The following values are all machine-learning estimates of the named functional's results, rather than calculations or measurements. Some random noise has been added.

The ML-estimated HSE06 functional places the complex binding energy for neutral pair from neutral constituents (> 0 is attractive) for the Pd-Bi pair (Pd_i–Bi_Si) in zinc-blende SiGe (an ordered alloy) at 0.33 eV.
Estimated relaxed work of separation for a layer of Sb(0001) on a substrate of matlockite-type LaOBr(001) with 2.9 atoms/nm² of manganese sandwiched between them (remark: this method failed a lab check: a work of adhesion's change between two substrates) (ML-estimated r²SCAN+rVV10): 0.3 J m-2.
For a system consisting of the Mg2InV cluster in Ge (remark: all defects neutral), the ML-estimated HSE06 overall binding energy is about 3.43 eV.
If ML-estimated HSE06 is used for a single BiBeV defect in diamond-cubic Ge (Fd-3m) (remark: all defects neutral), the resulting cumulative binding energy is 2.6 eV.
Our ML-estimated HSE06 estimate of the binding energy (positive if they attract) (between neutral defects) for Ba_Al-Naᵢ in zinc-blende AlAs (No. 216) is about 2.7 eV.
